Estimated by a model fitted to DFT

| formula | symmetry | case | functional | remark | result |
|---|---|---|---|---|---|
| 4H-SiC | - | F–O defect pair (F_C–O_Si) | estimated HSE06 | - | binding energy (positive if they attract) (Fermi level at mid-gap) 3.15 eV |
| HfO2 | Pca21 | O on Hf's site next to a vacancy of O | estimated HSE06 | - | binding energy (positive if they attract) (O_Hf(-4) + v_O(0) → O_Hf–v_O(-4)) 1.8 eV |
| θ-Al2O3 | C2/m | Sb on Al's site next to Ta on Al's site | surrogate HSE06 | - | binding energy (positive if they attract) (Fermi level at the valence band's top) -1.8 eV |
| molybdenite (MoS2) | P63/mmc | Si–Ti defect pair (Si_Mo–Ti_Mo) | ML-estimated HSE06 | shallow levels aren't counted | transition level above valence band (0/-1) 0.06 eV |
| 2H-AlN | - | Sn–Mn defect pair (Sn_Al–Mn_i) | estimated HSE06 | - | binding energy (positive if they attract) (between neutral defects) 0.87 eV |
| HfSiO4 | I41/amd | C on O's site next to interstitial Fe | surrogate HSE06 | - | binding energy (positive if they attract) (C_O(+4) + Fe_i(+2) → C_O–Fe_i(+6)) -1.19 eV |
| monoclinic ZrO2 | P21/c | Re on Zr's site next to a vacancy of O | ML-estimated HSE06 | shallow levels aren't counted | transition level above valence band (+3/+2) 3.16 eV |
| CuAu-I ordered InGaAs2 | P-4m2 | C–Y defect pair (C_As–Y_In), ordered arrangement of the alloy atoms | ML-estimated HSE06 | - | binding energy (positive if they attract) (between neutral defects) 0.17 eV |
| zinc-blende SiGe | F-43m | Al on Ge's site next to B on Si's site, an ordered alloy | surrogate HSE06 | - | binding energy (positive if they attract) (Al_Ge(-1) + B_Si(-1) + 2 h⁺ → Al_Ge–B_Si(0)) -0.1 eV |
| bixbyite In2O3 | Ia-3 | Cl–vacancy defect pair (Cl_O–v_In) | ML-predicted HSE06 | - | binding energy (positive if they attract) (Cl_O(+1) + v_In(+1) → Cl_O–v_In(+2)) 1.08 eV |
| monoclinic Ga2O3 | - | Ca–Mo defect pair (Ca_Ga–Mo_Ga) | ML-predicted HSE06 | - | binding energy (positive if they attract) (Ca_Ga(-1) + Mo_Ga(+3) → Ca_Ga–Mo_Ga(+2)) 1.31 eV |
| Hf1 O4 Zr1 | Pc | Fe–Ti defect pair (Fe_Zr–Ti_Zr), ordered arrangement of the alloy atoms | ML-estimated HSE06 | - | binding energy (positive if they attract) (between neutral defects) 0.16 eV |
| fcc Ir | - | diffusion of Ir-site Pd via Ir vacancies | surrogate r²SCAN | - | migration barrier 2.39 eV |
| zinc-blende BAs | - | Cr interstitial migration, +1 charge state | estimated HSE06 | - | migration barrier 1.97 eV |
| Ga1 In1 O4 Zn1 | P2/m | P–Si defect pair (P_O–Si_Ga), ordered arrangement of the alloy atoms | ML-HSE06 | shallow levels aren't counted | transition level below conduction band (+2/+1) 1.37 eV |
| diamond cubic Si | - | Al–Bi defect pair (Al_Si–Bi_Si) | ML-predicted HSE06 | - | binding energy (positive if they attract) (between neutral defects) 1.78 eV |
| wurtzite GaN | - | F–Co defect pair (F_N–Co_i) | surrogate HSE06 | - | binding energy (positive if they attract) (F_N(+2) + Co_i(+2) → F_N–Co_i(+4)) -1.82 eV |
| diamond-cubic Ge | Fd-3m | Al–Fe defect pair (Al_Ge–Fe_i) | surrogate HSE06 | - | binding energy (positive if they attract) (Al_Ge(-1) + Fe_i(+1) + h⁺ → Al_Ge–Fe_i(+1)) 0.59 eV |
| bixbyite Sc2O3 | - | Al–Fe defect pair (Al_Sc–Fe_i) | estimated HSE06 | shallow levels aren't counted | transition level above valence band (+1/0) 4.12 eV |
| α-quartz SiO2 | P3221 | Ga on O's site next to Mg on Si's site | surrogate HSE06 | shallow levels aren't counted | transition level above valence band (-1/-2) 6.33 eV |
| wurtzite ZnO | - | Ti interstitial migration, +4 charge state | estimated HSE06 | - | migration barrier 1.53 eV |
| zinc-blende GaSb | - | diffusion of Ga-site Ta via Ga vacancies, -1 charge state | surrogate HSE06 | - | migration barrier 1.99 eV |
| anatase TiO2 | I41/amd | N on O's site next to W on Ti's site | ML-predicted HSE06 | shallow levels aren't counted | transition level above valence band (+7/+1) 1.86 eV |
| zinc-blende GaAs | F-43m | F–vacancy defect pair (F_As–v_As) | ML-predicted HSE06 | shallow levels aren't counted | transition level above valence band (+3/+1) 0.2 eV |
| zinc-blende InP | F-43m | O–Mn defect pair (O_P–Mn_i) | ML-estimated HSE06 | shallow levels aren't counted | transition level above valence band (+1/0) 0.9 eV |
| 3C-GaP | - | As–Ta defect pair (As_P–Ta_Ga) | estimated HSE06 | shallow levels aren't counted | transition level below conduction band (+2/+1) 1.48 eV |